Estimated by a model fitted to DFT

formula; symmetry; case; method; remark; result
ZnO; -; complex formed by a substitutional K impurity at the Zn site and a substitutional S impurity at the O site; ML-estimated HSE06; shallow levels aren't counted; transition level ε(+/−) measured from the VBM 0.96 eV
MgO; -; complex formed by a substitutional Ca impurity at the Mg site and H in an interstitial position; surrogate HSE06; -; pair binding energy (EF at midgap, isolated defects minus complex) 0.13 eV
Si; -; complex formed by a substitutional Pd impurity and Fe in an interstitial position; ML-HSE06; -; pair binding energy (neutral pair from neutral constituents, isolated defects minus complex) 0.98 eV
β-Ga₂O₃; C2/m; complex formed by Fe in an interstitial position and Li in an interstitial position; ML-estimated HSE06; shallow levels aren't counted; transition level ε(2+/+) measured from the VBM 3.29 eV